A fitted model's guesses for materials that may not exist (not simulated directly)

Ba3SrGaCu2 (C2/m, No. 12) by ML-r²SCAN -> √⟨v_F²⟩ 2.71 ×10⁵ m/s
Tl2BaNb2O7 (C2/m, No. 12) by ML-r2SCAN shifted to the HSE06 gap -> birefringence (λ = 589 nm) 0.058
CsYbSiS4 (P-4) by ML-r²SCAN -> phonon free energy F_ph(50 K) 37.8 meV/atom
AgRe2N4 (I-42m, No. 121) by ML-r²SCAN -> magnitude of the spin polarisation P at the Fermi energy 10.8 %
ordered Hf1.5Zr2.5TaV15 (Cmm2, No. 35) by ML-r²SCAN -> largest local moment 1.28 μB
Li12Mn12Ge3Si5B4 (P-6) by ML-r²SCAN -> largest local moment 3.53 μB
Sr2CrNbO6 (P6_3/mmc, No. 194) by ML-r2SCAN+U -> amorphous limit of the lattice thermal conductivity 1.60 W/(m K)
NbMnFePd (F-43m, No. 216) by ML-r²SCAN -> speed of longitudinal sound waves 5.12 km s⁻¹